copper, Sr in dilute solid solution by ML-r2SCAN => dissolution energy from the elemental solute 2.96 eV
O2 V3 Zr8 (space group R-3m), (01-12)-oriented surface by ML-r2SCAN => surface energy per unit area 1.80 J/m²
As4 Pt1 Si2 (space group R-3m) by ML-r2SCAN => modulus of rigidity 26.5 GPa
NaBiO3 (space group C2/m), (40-1) surface by ML-r2SCAN+U => surface energy per unit area 0.58 J/m²
Ta2AlC (0001) grown on Sr2Sn (100) by ML-r2SCAN+rVV10 (remark: this method failed a lab check) => interfacial work of separation 1.64 J/m²
Pd2Ge on 4H-SiC(000-1) by ML-r2SCAN with HSE06 band edges (remark: this method failed a lab check) => n-type SBH 1.13 eV
Ba3Nb2O2(PO4)4 (space group P-1) by ML-r2SCAN => ε(0) 11.3
Sr8Ga8IrPd8Pt7 (space group P-3) by ML-r2SCAN => plasma frequency 2.95 eV
Cs1 I2 Rb7 (space group R-3m) by ML-r2SCAN => electron-phonon resistivity at 300 K 13.8 micro-ohm cm
Sc4 Si4 Y1 (space group P212121), neutral Sc vacancy defect (VSc), Sc-rich conditions by ML-r2SCAN => formation enthalpy 2.87 eV
O4 Rb1 Si1 Sm1 (space group P212121), Sm-on-Rb antisite defect (SmRb), in the growth limit that most favours this defect by ML-r2SCAN+rVV10 with HSE06 band edges (remark: further charges may be stable) => E_form (EF at midgap) 0.28 eV
Nd3NiGaSe7 (space group P63) by ML-r2SCAN => hole effective mass mp* 2.09 m₀
LiTb2RuO6 (space group P21/c) by ML-r2SCAN+rVV10 => hole effective mass mp* 4.8 m₀
Fe2 In2 O7 (space group Cm), (010)-oriented surface, from the bulk band edges by ML-r2SCAN+U => ionization potential 6.16 eV
indium antimonide/Al0.75In0.25As heterojunction on InAs(110) by ML-HSE06 + SOC (remark: this method failed a lab check) => band offset CBM(second layer) − CBM(first layer) 0.02 eV
As6 Bi5 Ca1 Li6 Mg3 (space group C2/m), As–Mg antisite pair, charge: 0 by ML-r2SCAN+rVV10 => energy cost of swapping two nearby atoms 2.41 eV
BeSe (space group P42/mnm) by ML-r2SCAN => hole effective mass mp* 0.68 m₀
a-Si0.78B0.17Zn0.03Zr0.02O0.942N0.628 by ML-r2SCAN (remark: a learned potential made the glass) => εs 5.66
a-(SiO2)0.746(TiO2)0.173(B2O3)0.081 by ML-r2SCAN+rVV10 (remark: a learned potential made the glass) => mass density 2.32 g cm⁻³
B2 Cd1 O4 (space group I41/a), Cd–B antisite pair, charge: 0 by ML-r2SCAN => energy cost of swapping two nearby atoms 4.99 eV
monolayer α-In2Se3 (tetrahedral indium down) in contact with PtTe by ML-r2SCAN+rVV10 => unrelaxed work of adhesion 0.30 J/m²
Ga1 O6 Y3 (space group Cmc21), Ga self-interstitial (Ga_i), in the growth limit that most favours this defect by ML-r2SCAN with HSE06 band edges (remark: further charges may be stable) => E_form (EF at midgap) 3.20 eV
Ga1 La3 P1 (space group Pm-3m), (221)-oriented surface by ML-r2SCAN => surface energy per unit area 0.88 J/m²
a-SiO2/a-HfO2 (oxide layer: 75% Ta + 25% Yb) by ML-r2SCAN (remark: a learned potential made the glass; this method failed a lab check; the HfO2 is largely crystalline) => change in threshold voltage -0.117 V